Predictions of a model fitted to DFT for possibly hypothetical materials

ML-r2SCAN+U run on monoclinic Ca₄CrMoO₈ in No. 12, T = 300 K finished: median phonon lifetime (heat-carrying modes) = 5.6 ps
ML-DFT-r2SCAN run on Ni8GaCu2 in Immm finished: optical dielectric constant (real part, 633 nm) = -12.3
ML-DFT-HSE06 run on tetragonal Al₂GeS in No. 122 finished: birefringence = 0.076
ML-r2SCAN+U run on monoclinic LuNbO₄ in No. 13 finished: bulk modulus of elasticity = 165 GPa
ML-r2SCAN+rVV10 run on La6Ge2BiTe3 in C2/m finished: N(EF) = 0.231 per eV per atom
ML-DFT-r2SCAN run on tetragonal SiAs₄P₃Ru₄ in No. 97, T = 300 K finished: Λ_median of heat-carrying phonons = 89 nm
ML-r2SCAN+rVV10 and HSE06 run on monoclinic Rb₂ReCl₆ in No. 14 finished: wavenumber of the highest-lying longitudinal polar phonon = 338 cm⁻¹
ML-DFT-r2SCAN run on Si4Nb2Zr in P-1 finished: light transmittance τv of a 10 nm layer = 21.2 %
ML-DFT-r2SCAN run on cubic Ac₂ZnIn in No. 225 finished: fraction of incident sunlight absorbed by an opaque specimen = 38.8 %
ML-DFT-r2SCAN run on trigonal La₂Au₆Zn in No. 164 finished: resistivity × MFP, worst axis = 19.4 ×10⁻¹⁶ Ω m²
ML-r2SCAN+U run on tetragonal Co₃P₂O₈ in No. 141, T = 300 K finished: heat-capacity-weighted anharmonic linewidth (% of frequency) = 2.35
ML-DFT-r2SCAN run on orthorhombic La₄SnSbO in No. 63, V_{O}⁰, at the O-rich extreme finished: ΔM_tot = 0.01 μ_B